Estimated by a model fitted to DFT

compound	symmetry	case	functional	remark	result
zinc-blende BN	-	one Na atom in an interstitial position and the Si-on-B substitution side by side	ML-predicted HSE06	shallow levels aren't counted	thermodynamic +2/+1 level above the valence band 4.33 eV
HfZrO4	Pc	Mn interstitial beside Al on the Hf site, an ordered alloy	estimated HSE06	shallow levels aren't counted	transition level for +1/0 relative to the VBM 3.23 eV